Machine-learning estimates (not simulated directly)

- monolayer HfSe2 on PdTe2: ML-r2SCAN+rVV10 with HSE06 band edges (remark: this method failed a lab check) electron injection barrier 0.27 eV
- tetragonal Ag5InSn intermetallic in P4/mmm: ML-r²SCAN estimated Eg 0.00 eV